Surrogate-model predictions

- GeTe(100) (Fm-3m) covered by ZnCN2(100) (I-42d): ML-estimated r2SCAN+rVV10 interfacial work of separation 0.35 J m⁻²